## MgGe₂B₁₂ (Imma)
ML-r2SCAN results
static dielectric constant: 13.3

## Na₂CaHfF₈ (I4̄)
ML-r2SCAN results
static dielectric constant: 8.9

## SeS (selenium monosulfide) (P3₁21)
ML-r²SCAN and r²SCAN+rVV10 results
static dielectric constant: 7.7

## Rb₄SnSbPF₁₄ (R3m)
ML-r2SCAN results
static dielectric constant: 7.9

## K₂GeF₆ (potassium hexafluorogermanate) (P4₂/mnm)
ML-r2SCAN results
static dielectric constant: 5.12

## Mn₂Mo₃O₈ (P6₃mc)
ML-r²SCAN, with HSE06's ε∞ results
static dielectric constant: 13.3

## RbNa₂BaFeTi₃Si₄O₁₈ (P1)
ML-r²SCAN+U, with HSE06's ε∞ results
static dielectric constant: 11.9

## ThSiO₄ (thorium silicate) (Ia3̄d)
ML-HSE06 results
static dielectric constant: 13.5

## FeIn₃Ti₂O₁₀ (P2₁)
ML-r²SCAN+U, with HSE06's ε∞ results
static dielectric constant: 35.4

## Ra2PCl (R-3m)
ML-r²SCAN and r²SCAN+rVV10 results
static dielectric constant: 13.7

## In₂Ti₈GeO₂₁ (Imm2)
ML-B3LYP results
static dielectric constant: 39.4

## Mg₆BeGe₃As₂O₁₈ (P3̄1m)
ML-PBE0 results
static dielectric constant: 9.4